Properties predicted by machine learning for real and hypothetical materials

## Si<sub>2</sub>BC<sub>4</sub>Se<sub>4</sub>N (space group P1)
ML-r2SCAN+rVV10 results
longitudinal sound speed: 4.96 km/s